Machine-learning estimates for real and hypothetical materials

We ran ML-HSE06 on ZrTi4Se8 in R-3m and found that its predicted energy band gap is 0.00 eV.

We ran ML-r2SCAN on LaFeCo2Au3 in I-42d and found that its elastic shear modulus is 33.1 GPa.

We ran ML-r2SCAN on a-SiO$_2$/(Sn,Cs)O$_x$/a-HfO$_2$ (Sn:Cs = 75:25 in the interlayer) (remark: a learned potential made the glass; this method failed a lab check; the HfO2 is largely crystalline) and found that its threshold voltage shift ΔV$_{th}$ is -0.562 V.

When Tm2SeS2 in Immm, No. 71 is calculated with ML-r2SCAN+rVV10, the average electron effective mass is 0.46 m_e.

When Pnma CaSnO3(001) on P2/c InTaO4(110) is calculated with ML-r2SCAN+rVV10 (remark: this method failed a lab check), the work of separation W$_{sep}$ is 1.94 J/m^2.

We ran ML-r2SCAN on K3ReH6 in Fm-3m and found that its valence-band hole effective mass is 10.7 m_e.

We ran ML-r2SCAN on Gd$_3$O$_{24}$Sc$_{13}$ in No. 5 (remark: without LO-TO splitting) and found that its highest phonon wavenumber at q = 0 (without LO–TO splitting) is 665 cm-1.

We ran ML-HSE06+SOC on In$_x$Ga$_{1-x}$As (x = 0.125)/Hg$_{0.5}$Zn$_{0.5}$S$_{0.9375}$Se$_{0.0625}$ on a (001) In$_{0.5625}$Al$_{0.4375}$P substrate (remark: this method failed a lab check) and found that its conduction band offset of Hg$_{0.5}$Zn$_{0.5}$S$_{0.9375}$Se$_{0.0625}$ with respect to In$_{0.125}$Ga$_{0.875}$As is -0.49 eV.